These calculated values have been blurred a little, so none is exact

- HfO2 in P21/c, Hf-site Ti with an adjacent Hf vacancy with charge -4, monoclinic: approximate r2SCAN migration barrier (along [0 0 1]) 1.28 eV
- α-Al2O3, Ge_Al substitutional defect adjacent to substitutional Hf on the Al site: approximate HSE06 energy of the -1/-2 transition below the conduction band bottom 1.14 eV